Surrogate-model predictions

At the estimated r2SCAN+rVV10 level, C2/m Ni3Sn4(001) on P63/mmc Mg(10-10) shows an interface separation energy of 1.65 J m-2.
At the estimated r2SCAN+rVV10 level, Na (111) covered by Mo2GaC (0001) shows an interface separation energy of 1.44 J m-2.
According to estimated r2SCAN+rVV10, Ir (111) covered by HfMo2 (100) has an interface separation energy of 5.53 J m-2.
According to estimated r2SCAN+rVV10, RbErS2 (0001) covered by RuB2 (100) (remark: this method failed a lab check: work of separation) has an interface separation energy of 0.37 J m-2.
According to estimated r2SCAN+rVV10, Pm-3m MgAg(100) on I4/mmm TiAl3(101) has an interface separation energy of 2.53 J m-2.
According to estimated r2SCAN+rVV10, InSb (111)A covered by Cu (111) (remark: this method failed a lab check: work of separation) has an interface separation energy of 1.62 J m-2.
At the estimated r2SCAN+rVV10 level, Zn(0001) on RuB2(210) (ruthenium diboride structure) (remark: this method has passed no lab check, and failed one on pairs that react) shows a work of interfacial separation per unit area of 2.27 J m-2.
At the estimated r2SCAN+rVV10 level, BaO (100) covered by In2Ge2O7 (110) shows an interface separation energy of 0.95 J m-2.
At the estimated r2SCAN+rVV10 level, Ca(111) on Ta3N5(110) (pseudobrookite structure) (remark: this method failed its lab check) shows a work of interfacial separation per unit area of 1.88 J m-2.
At the estimated r2SCAN+rVV10 level, P21/c Pd7Se2(100) on Pm-3m HoTl(111) shows an interface separation energy of 3.6 J m-2.
At the estimated r2SCAN+rVV10 level, Ba2OTe (001) covered by HfB12 (100) (remark: this method failed a lab check: work of separation) shows an interface separation energy of 1.04 J m-2.
At the estimated r2SCAN+rVV10 level, Fm-3m K2SnCl6(111) on R-3m KSmS2(0001) shows an interface separation energy of 0.28 J m-2.
At the estimated r2SCAN+rVV10 level, Ta2C (01-11) covered by NdTe (100) shows an interface separation energy of 1.76 J m-2.
At the estimated r2SCAN+rVV10 level, P6/mmm NbAu2(11-20) on Fm-3m PtIn2(111) shows an interface separation energy of 2.24 J m-2.
According to estimated r2SCAN+rVV10, hexagonal NbN (10-10) covered by Pd (111) has an interface separation energy of 2.76 J m-2.
According to estimated r2SCAN+rVV10, Ti2GaN (0001) covered by NiAs (10-11) has an interface separation energy of 4.51 J m-2.
At the estimated r2SCAN+rVV10 level, BaHCl (001) covered by AuZn (100) (remark: this method failed a lab check: work of separation) shows an interface separation energy of 0.46 J m-2.
According to estimated r2SCAN+rVV10, P-3m1 Ni2In3(01-11) on P-3m1 CaCd2As2(0001) (remark: this method failed a lab check: work of separation) has an interface separation energy of 1.08 J m-2.
At the estimated r2SCAN+rVV10 level, VB2 (10-12) covered by hexagonal NbN (10-12) shows an interface separation energy of 6.8 J m-2.
At the estimated r2SCAN+rVV10 level, Pm-3m Fe4N(100) on P-6m2 WC(11-20) shows an interface separation energy of 5.21 J m-2.
At the estimated r2SCAN+rVV10 level, Ge (110) covered by ZrTe2 (0001) (remark: this method failed a lab check: work of separation) shows an interface separation energy of 0.38 J m-2.
According to estimated r2SCAN+rVV10, CdSnAs2 (101) covered by CaMg2N2 (0001) has an interface separation energy of 0.65 J m-2.
At the estimated r2SCAN+rVV10 level, Y2Si2O7 (110) covered by LaH2 (111) (remark: this method failed a lab check: work of separation) shows an interface separation energy of 1.2 J m-2.
According to estimated r2SCAN+rVV10, ZnCr2O4 (100) covered by Ti3AlN (110) (remark: this method failed a lab check: work of separation) has an interface separation energy of 4.3 J m-2.